Machine-learning estimates, not calculations

surrogate r2SCAN+rVV10 predicts that Cu2ZnSnS4(100) on a CaWO4(001) substrate has an interface separation energy of 0.44 J/m^2.
surrogate r2SCAN+rVV10 gives RuAl(110) on SrMoO3(110) (cubic perovskite structure) (remark: this method has passed no lab check, and failed one on pairs that react) a work of interfacial separation per unit area of 2.09 J/m^2.
surrogate r2SCAN+rVV10 predicts that VB(001) on a Cu(111) substrate has an interface separation energy of 3.72 J/m^2.
surrogate r2SCAN+rVV10 gives Ir(001) on a CrB-type TaB(111) substrate (remark: this method has passed no lab check, and failed one on pairs that react) a work of interfacial separation per unit area of 6.19 J/m^2.
surrogate r2SCAN+rVV10 gives Cmcm ScGe(001) on Pnma NiSi(111) an interface separation energy of 2.63 J/m^2.
surrogate r2SCAN+rVV10 predicts that Hf2Si(001) on a Ta2Se3(10-1) substrate has an interface separation energy of 2.2 J/m^2.
surrogate r2SCAN+rVV10 predicts that Ga2Te5(100) on a GaAs(111)A substrate has an interface separation energy of 0.73 J/m^2.
surrogate r2SCAN+rVV10 predicts that TiRe(100) on a cubic CuI(100) substrate (remark: this method failed a lab check: work of separation) has an interface separation energy of 1.83 J/m^2.
surrogate r2SCAN+rVV10 predicts that CaAgAs(10-10) on a SrCuAs(0001) substrate has an interface separation energy of 1.7 J/m^2.
surrogate r2SCAN+rVV10 gives TiAl(110) on a GaSb(100) substrate (remark: this method failed a lab check: work of separation) an interface separation energy of 1.85 J/m^2.
surrogate r2SCAN+rVV10 predicts that CuInS2(101) on a CeO2(111) substrate has an interface separation energy of 0.72 J/m^2.
surrogate r2SCAN+rVV10 gives Bi2O3(010) on a BaZnO2(10-10) substrate an interface separation energy of 0.82 J/m^2.
surrogate r2SCAN+rVV10 predicts that K(110) on a TiSi2(111) (C54 type) substrate (remark: this method has passed no lab check, and failed one on pairs that react) has a work of interfacial separation per unit area of 1.02 J/m^2.
surrogate r2SCAN+rVV10 gives Pm-3m HfIr3(100) on P63/mmc Mg(0001) an interface separation energy of 4.12 J/m^2.
surrogate r2SCAN+rVV10 predicts that TiN(001) on MoSi2(101) (molybdenum disilicide structure) (remark: this method has passed no lab check, and failed one on pairs that react) has a work of interfacial separation per unit area of 1.89 J/m^2.
surrogate r2SCAN+rVV10 gives P63/mmc Hf(0001) on Cmcm BaPdS2(110) (remark: this method failed a lab check: work of separation) an interface separation energy of 3.2 J/m^2.